Pd₃Ge₄Al₄ (Immm, orthorhombic) by ML-r²SCAN → plasma frequency 4.59 eV